Crystal; Functional; Remark; n-type Schottky barrier height [eV]
Fm-3m Co2MnSi(111) on R-3m Ca2PI(0001); ML-r2SCAN+rVV10 with HSE06 band edges; this method failed a lab check; 0.93
P6/mmm ThIr5 (0001) on F-43m BeTe (100), coincidence cell 2; ML-r2SCAN+rVV10 with HSE06 band edges; this method failed a lab check; 1.87